Learned estimates of DFT results (not first-principles results).

| compound | space group | system | functional | migration energy ΔE_m [eV] |
|---|---|---|---|---|
| Ba6ZrO8 | Fm-3m | Ba migration by the interstitial mechanism, charge: 2, path: the easiest | ML-r²SCAN on a learned potential's paths | 1.75 |
| rhombohedral Sr₂Ge₇O₁₆ | R3̄, rhombohedral | v_Sr migration, ion charge: 2, path: the easiest | ML-HSE06 on a learned potential's paths | 1.73 |
| hexagonal ZrAg₃ | P6₃/mmc, hexagonal | interstitial Ag (Agᵢ) diffusion, path: the easiest | ML-r²SCAN on a learned potential's paths | 0.09 |
| triclinic C₁₅H₁₃ClN₂O₂S | P1̄, triclinic | v_Cl migration, ion charge: 1, path: the easiest | ML-HSE06 on a learned potential's paths | 1.00 |